Approximate values: calculated results with some random noise added.

We consider the interface between Ti3Rh5 and AlN(000-1) (remark: this method failed its lab check), for which the approximate r2SCAN with HSE06 band edges electron barrier is 3.08 eV.
If you need the transition level above valence band (+1/-1) for the complex formed by a Hf vacancy and a H interstitial in tetragonal hafnium orthosilicate (I41/amd) (remark: the host may rearrange around v_Hf–H_i(+1)), approximate DFT-HSE06 gives about 0.9 eV.
For the electron barrier of PdAs2(100) [Pa-3] on GaP(100) [F-43m] (remark: this method failed a lab check: a barrier's change between two metals on one substrate), approximate r2SCAN+rVV10 with HSE06 band edges yields about 1.1 eV.
With exchange and correlation described by approximate r2SCAN+rVV10, the work of separation for Fdd2 Y3Ge5(001) on F-43m BAs(110) (remark: this method failed a lab check: work of separation) is 0.94 J/m².
In approximate DFT-HSE06, the metastable transition level below conduction band (+1/0) associated with the complex formed by a Ca atom occupying a Hf lattice site and a H interstitial in monoclinic hafnia (P21/c) (remark: the host may rearrange around Ca_Hf–H_i(+1)) is about 4.42 eV.
